- P6/mmm TaB2(10-11) on I-42d CuAlS2(101): ML-r²SCAN+rVV10 with HSE06 band edges (remark: this method failed a lab check) φBn 1.73 eV
- rhodium silicide (100) [P213]/barium zirconate (100) [Pm-3m]: ML-r²SCAN+rVV10 with HSE06 band edges (remark: this method failed a lab check) φBn 1.40 eV
- Cmmm Ta5B6(010) on F-43m ZnSe(110): ML-r²SCAN+rVV10 with HSE06 band edges (remark: this method failed a lab check) φBn 0.50 eV
- ScNi2(100) [Fd-3m]/CaAgP(10-10) [P-62m]: ML-r²SCAN+rVV10 with HSE06 band edges (remark: this method failed a lab check) φBn 0.03 eV
- tungsten carbide (10-10) [P-6m2]/barium metaplumbate (100) [Imma]: ML-r²SCAN+rVV10 with HSE06 band edges (remark: this method failed a lab check) φBn -0.82 eV
- Ti5Te4(110) [I4/m]/indium arsenide (110) [F-43m]: ML-r²SCAN+rVV10 with HSE06 band edges (remark: this method failed a lab check) φBn -0.35 eV
- P-6m2 WN(10-10) on P41212 SiO2(001): ML-r²SCAN+rVV10 with HSE06 band edges (remark: this method failed a lab check) φBn 3.51 eV
- Pm-3m HoRh(100) on P21/c As2Se3(010): ML-r²SCAN+rVV10 with HSE06 band edges (remark: this method failed a lab check; 4f levels left out) φBn 1.10 eV
- Pm-3m LaZn(111) on Cc Ga2Se3(010), fit 2: ML-r²SCAN+rVV10 with HSE06 band edges (remark: this method failed a lab check) φBn 0.55 eV
- Ta3S2(010) [Aem2]/silicon nitride (10-10) [P31c]: ML-r²SCAN+rVV10 with HSE06 band edges (remark: this method failed a lab check) φBn 4.72 eV
- Pnma HfSi(001) on Fddd RuGa2(010): ML-r²SCAN+rVV10 with HSE06 band edges (remark: this method failed a lab check) φBn 0.67 eV
- zirconium ditelluride (0001) [P-3m1]/NaInS2(10-14) [R-3m]: ML-r²SCAN+rVV10 with HSE06 band edges (remark: this method failed a lab check) φBn 1.79 eV
- ruthenium aluminide (110) [Pm-3m]/distrontium germanide (001) [Pnma]: ML-r²SCAN+rVV10 with HSE06 band edges (remark: this method failed a lab check) φBn 0.42 eV
- Immm Nb3B4(001) on Fm-3m SrSe(100): ML-r²SCAN+rVV10 with HSE06 band edges (remark: this method failed a lab check) φBn 0.20 eV
- TiAlN2(110) [P4/mmm] [rock salt (100)]/lithium peroxide (10-10) [P63/mmc]: ML-r²SCAN+rVV10 with HSE06 band edges (remark: this method failed a lab check) φBn 2.34 eV
- Fm-3m LaS(100) on Fm-3m CaS(100), fit 2: ML-r²SCAN+rVV10 with HSE06 band edges (remark: this method failed a lab check) φBn 0.26 eV